Machine-learning estimates, not calculations

## alpha-Al2O3, Sc_Al-Zr_Al pair
surrogate HSE06 results
binding energy (positive if they attract) (Sc_Al(0) + Zr_Al(0) → Sc_Al–Zr_Al(0)): 0.42 eV

## β-Ga2O3, complex of substitutional C on the Ga sublattice and an extra, interstitial Cr atom
ML-estimated HSE06 results
pair binding energy at total charge +5: -0.11 eV

## zinc-blende InP [F-43m], Ag on In's site next to Mg on In's site
ML-estimated HSE06 results
reaction energy gain for Ag_In(0) + Mg_In(-1) → Ag_In–Mg_In(-1): 0.13 eV

## α-quartz SiO2, nearest-neighbor pair of an extra, interstitial Fe atom and a F atom at an interstitial site
ML-estimated HSE06 results
binding energy of the 0 complex: 1.57 eV

## diamond-cubic Ge [Fd-3m], Al_Ge-Se_Ge complex
surrogate HSE06 results
fixed-charge binding energy for Al_Ge(-1) + Se_Ge(+2) → Al_Ge–Se_Ge(+1): 1 eV

## wurtzite AlN [P63mc], I_N substitutional defect and a vacancy on the N sublattice on neighbouring sites
ML-predicted HSE06 results
fixed-charge binding energy (q = -1): 2.25 eV

## h-BN [P63/mmc], indium atom occupying a boron site paired with oxygen at a nitrogen site
surrogate HSE06 results
stabilization energy of the pair in In_B(-1) + O_N(0) → In_B–O_N(-1): 4.32 eV

## bixbyite In2O3, Zn_In-Li_i complex
ML-estimated HSE06 results
binding energy (attraction positive) for Zn_In(-1) + Li_i(+1) → Zn_In–Li_i(0): 0.78 eV

## diamond, nearest-neighbor pair of a N_i interstitial and an extra, interstitial hydrogen atom
estimated HSE06 results
defect-pair binding energy for H_i(+1) + N_i(0) → H_i–N_i(+1): 2.8 eV

## zircon, ZrSiO4, complex of Ti at a site normally held by Zr and a single Ta atom replacing Zr at nearest-neighbour separation
surrogate HSE06 results
binding energy for all-neutral constituents: 1.59 eV

## cubic Y2O3 [Ia-3], empty O lattice site with Te substituting for O as its nearest neighbour
estimated HSE06 results
complex binding energy, Te_O(0) + v_O(+1) → Te_O–v_O(+1): 0.87 eV

## tetragonal SrTiO3, Lu on Sr's site next to Zn on Ti's site
ML-predicted HSE06 results
binding energy of the pair in charge state +1: 0.08 eV